{"formula": "Ba₆SeS₇Br₄", "sg": "P1", "xc": "ML-r²SCAN+rVV10", "electron effective mass [m_e]": 1.33}
{"formula": "In₀.₂₅Ga₀.₇₅As₀.₁₈₇₅Sb₀.₈₁₂₅/InAsP (P content 81.25%), (110) orientation, at the in-plane lattice constant of InP", "xc": "ML-HSE06 with spin–orbit coupling", "remark": "this method failed a lab check", "hole barrier from the first layer into the second [eV]": 1.14}
{"formula": "In₈As₇P", "sg": "F-43m", "case": "Sn dopant on an In site (Sn_{In})", "xc": "ML-r²SCAN+rVV10 with HSE06 band edges", "remark": "further charges may be stable", "transition level above valence band (+1/0) [eV]": 0.51}
{"formula": "Zn₂SrN₂", "sg": "I4/mcm", "xc": "ML-r²SCAN", "static dielectric constant": 22.1}